Estimates from a network trained on simulations

When ordered K0.6Rb2Na0.4AgSe2 in Pnc2 is calculated with ML-r2SCAN+rVV10, the estimated band gap is 1.8 eV. When two-layer NbNi2Te3 is calculated with ML-r2SCAN+rVV10 (remark: this method failed a lab check), the work of separation is 0.36 J/m^2. We ran ML-r2SCAN+rVV10 on hexagonal WS2(0001) covered by rhombohedral Cs2O(10-14) (remark: this method failed a lab check) and found that its work of separation is 0.4 J/m^2. When MgCaSnS3 in P3m1 is calculated with ML-TASK, the estimated band gap is 2.3 eV. We ran ML-r2SCAN+rVV10 on melt-quenched amorphous As–Sb–Te (10 at.% As, 52 at.% Sb and 38 at.% Te) (remark: a learned potential made the glass) and found that its formation energy E_f is 0.1 eV/atom. We ran ML-r2SCAN on the Ni_In + In_Ni antisite pair in YNi2In2 in I4/mmm (charge: 0) and found that its swap energy ΔE_swap for two nearby atoms is 1.1 eV. When a Se-on-Ba antisite (Se(Ba)) in BaIn2Se4 in Pnma is calculated with ML-HSE06 (remark: further charges may be stable), the donor level (+1/0) above Ev is 0.4 eV. We ran ML-RPBE on a (110)-oriented La4Sb6O19 surface in I23 and found that its N adsorption energy (RPBE) is 1.2 eV. When La4MnOTe6 in P63mc (temp. 300 K) is calculated with ML-r2SCAN, the isotopically pure lattice thermal conductivity is 0.5 W/(m·K). We ran ML-r2SCAN+rVV10 on melt-quenched amorphous In–Mg–N (67 at.% In, 10 at.% Mg and 23 at.% N, 2.811 g/cm3) (remark: a learned potential made the glass) and found that its Young's modulus of elasticity is 99 GPa. When amorphous Si78La13Sc9 oxynitride with 33% N is calculated with ML-r2SCAN (remark: a learned potential made the glass), the estimated Eg including tail states is 3.3 eV. When CsCuPdF5 in Imma is calculated with ML-r2SCAN, the me* is 6 mₑ.